Surrogate-model predictions

With ML-predicted r2SCAN+rVV10, we obtain for Pm-3m YAg(100) on P-3m1 TiSe2(0001) a work of separation of 2.78 J/m².
Calculations on BeS (110) on Sr4P2O (101) with ML-predicted r2SCAN+rVV10 yield a work of separation of 0.59 J/m².
Calculations on P-3m1 CaZn2P2(0001) on P213 RuSi(100) with ML-predicted r2SCAN+rVV10 yield a work of separation of 1.96 J/m².
Calculations on Pm-3m ScRh3(100) on Fm-3m Na2O(111) with ML-predicted r2SCAN+rVV10 (remark: this method failed a lab check: work of separation) yield a work of separation of 0.66 J/m².
Calculations on ZrTe (10-10) on LaRh2 (100) with ML-predicted r2SCAN+rVV10 yield a work of separation of 1.9 J/m².
Calculations on RbGeI3 (110) on AlInAs2 (100) [zincblende (110)] with ML-predicted r2SCAN+rVV10 yield a work of separation of 0.32 J/m².
With ML-predicted r2SCAN+rVV10, we obtain for Li (110) on FeSi (110) (remark: this method failed a lab check: work of separation) a work of separation of 2.39 J/m².
Calculations on CaTiO3 (001) on PbTe (110) with ML-predicted r2SCAN+rVV10 yield a work of separation of 0.49 J/m².